Estimates, from a fitted model

For each compound: ML-estimated elastic constant c11 [GPa]; ML-estimated temperature of fusion [K]; ML-estimated Debye temperature [K]; ML-estimated formation enthalpy [eV per atom]
TiC$_{0.0576}$N$_{0.9024}$ is 617 3094 868 -1.74
I4/mmm HoNi2B2N is 317 1931 433 -0.78
Li$_{3}$O$_{5}$RuSc$_{3}$ is 220 1776 560 -2.63
barium ozonide is 36.4 607 221 -0.81
Cs0.01FK0.99 is 64 1124 327 -2.95
PrSn2Rh2 is 166 1764 247 -0.81
SrTiSiO5 is 195 1679 547 -3.32
Tm$_{2}$Pt$_{2}$O$_{7}$ is 371 2018 390 -2.25